Estimated by a model fitted to DFT

Formula, Space group, System, Method, Remark, Result
4H-SiC, -, Ga–Be defect pair (Ga_Si–Be_C), surrogate HSE06, -, E_bind (isolated defects minus complex) for Fermi energy at mid-gap -0.14 eV
bixbyite In2O3, Ia-3, S on O's site next to W on In's site, estimated HSE06, shallow levels aren't counted, (5+/7+) defect level above the top of the valence band 0.06 eV
θ-Al₂O₃, C2/m, N–Si defect pair (Nᵢ–Si_Al), ML-HSE06, -, E_bind (isolated defects minus complex) for Fermi energy at mid-gap 1.08 eV
monoclinic HfO₂, P2₁/c, Si–B defect pair (Si_O–B_Hf), estimated HSE06, -, E_bind (isolated defects minus complex) for B_Hf⁻ + Si_O⁶⁺ -> (B_Hf–Si_O)⁵⁺ 4.57 eV